Estimates, from a fitted model

compound | ML-estimated Debye temperature [K]
Fe₄As₁₂I 391
PdC₈S₄Br₁₂ 128
LaGa₂SiOs₁.₉₂Ru₀.₀₈ 315
TiNb₂Mo₀.₉₇S₀.₀₃ 323
BaHoSn 188
CrGe2 467
TbCoH₃SO₇ 417
SrGeCl₃ 204
LuGaAs₂ 239
Ta₀.₉₉Zr₀.₀₁ 253
TaNi₂Sn 216
Ca₅Sb₃FO₁₂ 453
Ni₀.₇Co₀.₃S₂ 432
Fe₄SnSb₂ 259
Ca₂Ge₆B₄SeS₁₇ 278
Mn₂SnAs₂ 257
Pt₃W₀.₉Mo₀.₁ 293
Sn₁₂H₂O₂₅ 498
Ru2CoSc 351
CoSi₃ 600
Mn₂Ba₁₄Tl₆Cu₃N₁₈ 209
La₀.₉₅Ce₀.₀₅Cu₀.₄Te₂ 211
Zr₃Sc₃Ti₆Cu₃O₁₃ 529
SmMn₄Si 368
Tl₁.₉₅Cu₀.₀₅HgSiTe₄ 117
YGa₃Cu 344
Fe₀.₄₃Ni₀.₅₇B 682
GaN₀.₉₈O₀.₀₂ 626
Na₂WO₈ 288
BiRu 200
Cu2Co0.9Fe0.1SiS4 340
HoPd₁.₃₄Zn₀.₆₆ 217